| crystal | symmetry | case | functional | remark | E(0/-1) - E_VBM [eV] |
|---|---|---|---|---|---|
| ordered InBiTe2.25S0.75 | C2/m | Te-on-Bi antisite defect | ML-r2SCAN+rVV10 with HSE06 band edges | further charges may be stable | 0.62 |
| ClO16Sc3W4 | P-1 | Sn-on-W substitution | ML-hybrid DFT (HSE06) | further charges may be stable | 1.64 |
| F6PdPt2S3 | P1 | Cr-on-Pd substitution | ML-r2SCAN+rVV10 with HSE06 band edges | further charges may be stable | 1.65 |
| Ga5As3Te3 | Pmm2 | Te on Ga's site | ML-DD-RSH-CAM | further charges may be stable | 0.22 |
| B2Cs3Ga3P8 | P-421m | Mg-on-Cs substitution | ML-r2SCAN with HSE06 band edges | further charges may be stable | 1.42 |
| C10H16N2S4 | P-1 | Th-on-H substitution | ML-r2SCAN with HSE06 band edges | further charges may be stable | 3.33 |
| BaCO3 (barium carbonate) | Pnma | K-on-Ba substitution | ML-DD-RSH-CAM | further charges may be stable | 2.25 |
| AcFeGe2O7 | P3121 | Mg on Fe's site | ML-r2SCAN with HSE06 band edges | further charges may be stable | 1.46 |
| Ga2Ge2O8Zn | P21/c | Ga-on-Ge antisite defect | ML-DD-RSH-CAM | further charges may be stable | 2.99 |
| AsBa2FeO3Sc | P4/nmm | C-on-O substitution | ML-DD-RSH-CAM | further charges may be stable | 0.80 |
| Al3As2Li3MnS5 | P-1 | vacant S site | ML-r2SCAN with HSE06 band edges | further charges may be stable | 1.46 |
| InP (indium phosphide) | F-43m | Zn-on-In substitution | ML-r2SCAN+rVV10 with HSE06 band edges | further charges may be stable | 0.04 |
| Cu2RbSe4V | Ama2 | Cu-on-Rb antisite defect | ML-hybrid DFT (HSE06) | further charges may be stable | 1.39 |
| PtP2 (platinum diphosphide) | Pa-3 | Ge-on-P substitution | ML-DD-RSH-CAM | further charges may be stable | 0.00 |
| C3N5Y | Pmmn | vacant Y site | ML-hybrid DFT (HSE06) | further charges may be stable | 1.15 |
| Cd3Se2O | Cc | O on Cd's site | ML-DD-RSH-CAM | further charges may be stable | 1.42 |
| Sr3SiO5 (tristrontium silicate) | I4/mcm | Al-on-Si substitution | ML-r2SCAN with HSE06 band edges | further charges may be stable | 0.88 |
| chalcopyrite zinc tin antimonide | - | Al-on-Sn substitution | ML-DD-RSH-CAM | further charges may be stable | 0.00 |
| half-Heusler PtSbTm | - | Sn-on-Sb substitution | ML-r2SCAN with HSE06 band edges | further charges may be stable; 4f levels left out | 0.01 |
| V2Te2O9 | P21/c | V on Te's site | ML-hybrid DFT (HSE06) | further charges may be stable | 2.10 |
| Ag2Li2S4Ti | I-42m | N-on-S substitution | ML-hybrid DFT (HSE06) | further charges may be stable | 0.55 |
| o-hafnium oxide | Pca21 | Sc-on-Hf substitution | ML-r2SCAN with HSE06 band edges | further charges may be stable | 0.83 |
| ZnWN2 | P63/mmc | C on N's site | ML-r2SCAN with HSE06 band edges | further charges may be stable | 0.00 |
| ordered Na1.5Li0.5NpS3 | C2/m | S-on-Na antisite defect | ML-hybrid DFT (HSE06) | further charges may be stable | 1.24 |
| Ag3NaNb6O24Sb2 | I222 | Co-on-Nb substitution | ML-DD-RSH-CAM | further charges may be stable | 0.72 |
| GaAlN2 | P3m1 | Ag on Al's site | ML-hybrid DFT (HSE06) | further charges may be stable | 1.57 |
| O6TiZr2 | P21/c | Ga-on-Ti substitution | ML-r2SCAN with HSE06 band edges | further charges may be stable | 0.89 |
| ZnInGaO4 | R3m | Li on Zn's site | ML-r2SCAN with HSE06 band edges | further charges may be stable | 0.82 |
| SiO2 (silica) | P3221 | As-on-Si substitution | ML-DD-RSH-CAM | further charges may be stable | 6.73 |
| InS3Sc | Cmc21 | C-on-S substitution | ML-r2SCAN+rVV10 with HSE06 band edges | further charges may be stable | 1.00 |
| Al2O10Se3 | P21/c | vacant Se site | ML-hybrid DFT (HSE06) | further charges may be stable | 3.02 |
| I3N2PSr6 | C2/m | Sr-on-N antisite defect | ML-hybrid DFT (HSE06) | further charges may be stable | 2.38 |